Estimates, from a fitted model

For each compound: ML-estimated Debye temperature θ_D [K]; ML-estimated thermal conductivity [W/(m K)]; ML-estimated volume per atom [Å³]
EuVP = 290, 5.1, 20.2
Zn3Sc = 371, 40, 16.45
CaCu2Sb2 (I4/mmm) = 230, 24, 21.4
Pd$_{0.73}$Pt$_{0.27}$Te$_{2}$ = 209, 17, 24.1
PrSiIr = 211, 10, 20.7
Pt$_{0.1}$Co$_{0.9}$Se$_{2}$ (No. 205) = 323, 3.5, 17.16
LiCo2Si = 630, 90, 10.48
C$_{16}$H$_{10.75}$Cl$_{0.25}$O = 280, 4.2, 9.91
CaGaPt$_{3}$ = 248, 26, 17.36
Co$_{4}$Ge$_{4}$Nd$_{3}$ = 343, 8, 17.94
HoGeCu$_{4}$ = 321, 22, 14.71
MgPPdS$_{6}$V = 249, 2.3, 20.9
Mn$_{3}$Ru = 408, 14, 13.17
Zr2Al0.29Pb0.71C = 384, 20, 17.82
TaReGe = 303, 7.6, 15.57
CoMnPdAl = 357, 31, 13.42
Pd$_{2}$B$_{8}$Se = 557, 22, 10.02
ZrTeSe = 200, 3.3, 27.2
YbPd$_{2}$As$_{2}$ = 226, 18, 17.83
Hg$_{23}$La$_{6}$P = 128, 7.9, 24.4
NiSe$_{2}$Sr = 242, 1.5, 22.6
Nb$_{0.6}$Mn$_{2.4}$ = 419, 9, 13.39
Sr$_{2}$Mn$_{3}$P$_{7}$Pt$_{9}$ = 252, 4.7, 16.33
SrNiGe$_{2}$ = 308, 20, 19.84